Estimated by a model fitted to DFT

ML-r²SCAN+rVV10 gives monoclinic In2Ge2O7 (010) covered by tetragonal CoSn2 (110) (remark: this method failed a lab check: work of separation) a work of separation of 1.42 J/m². ML-r²SCAN+rVV10 gives tetragonal CoGa3 (100) covered by orthorhombic Hf3AlN (001) a work of separation of 2.93 J/m². ML-r²SCAN+rVV10 predicts that cubic V3Sn (111) covered by hexagonal YSi2 (11-20) has a work of separation of 3.38 J/m². ML-r²SCAN+rVV10 gives I-4 Ni3P(101) on P3121 Se(10-10) (remark: this method failed a lab check: work of separation) a work of separation of 2.14 J/m².